Estimated by a model fitted to DFT

{"formula": "orthorhombic ScSi(010) grown on tetragonal AgGaTe2(101)", "xc": "ML-estimated r2SCAN+rVV10", "remark": "this method failed a lab check: work of separation", "work of separation (WoS) [J/m^2]": 1.37}
{"formula": "cubic PdSb2(111) grown on hexagonal CoSn(0001)", "xc": "ML-estimated r2SCAN+rVV10", "work of separation (WoS) [J/m^2]": 2.75}
{"formula": "hexagonal BaAg5(0001) grown on hexagonal TaS2(0001)", "xc": "ML-estimated r2SCAN+rVV10", "work of separation (WoS) [J/m^2]": 1.72}
{"formula": "Pnma Sb2Se3(100) on P42/mnm MnO2(110)", "xc": "ML-estimated r2SCAN+rVV10", "work of separation (WoS) [J/m^2]": 0.64}
{"formula": "hexagonal Zr3Al3C5(0001) grown on trigonal CuScS2(11-20)", "xc": "ML-estimated r2SCAN+rVV10", "remark": "this method failed a lab check: work of separation", "work of separation (WoS) [J/m^2]": 1.85}
{"formula": "cubic Ta(100) grown on orthorhombic RuB2(001)", "xc": "ML-estimated r2SCAN+rVV10", "work of separation (WoS) [J/m^2]": 4.41}
{"formula": "cubic NdHg(100) grown on cubic ThN(110)", "xc": "ML-estimated r2SCAN+rVV10", "work of separation (WoS) [J/m^2]": 2.47}
{"formula": "rhombohedral PtTe(0001) grown on tetragonal YB4(100)", "xc": "ML-estimated r2SCAN+rVV10", "work of separation (WoS) [J/m^2]": 1.65}
{"formula": "Pm-3m Pd3Sn(110) on Fm-3m Ca(100)", "xc": "ML-estimated r2SCAN+rVV10", "work of separation (WoS) [J/m^2]": 3.02}
{"formula": "hexagonal MoP(0001) grown on tetragonal Bi2O2Se(112)", "xc": "ML-estimated r2SCAN+rVV10", "remark": "this method failed a lab check: work of separation", "work of separation (WoS) [J/m^2]": 2.72}
{"formula": "Cmc21 Ca3Ti2O7(110) on P63/mmc K3P(10-10)", "xc": "ML-estimated r2SCAN+rVV10", "work of separation (WoS) [J/m^2]": 0.89}
{"formula": "Fe(110)–CeO2(110) (fluorite type) interface", "xc": "ML-estimated r2SCAN+rVV10", "remark": "this method failed a lab check: a work of adhesion's change between two substrates", "interfacial cleavage energy [J/m^2]": 1.88}